Learned estimates of DFT results for real and hypothetical materials:

| Formula | Method | Remark | Density ρ [g/cm3] |
|---|---|---|---|
| amorphous S63Zn28Ge9 oxide | ML-r2SCAN+rVV10 | a learned potential made the glass | 3.36 |
| a-Hf0.5Si0.29Zr0.21O2 | ML-r2SCAN+rVV10 | a learned potential made the glass | 6.48 |